Properties predicted by machine learning for materials that may not exist (not simulated directly).

magnesium manganite (space group I41/a), (001)-oriented surface by ML-r2SCAN+U -> ionization energy 5.2 eV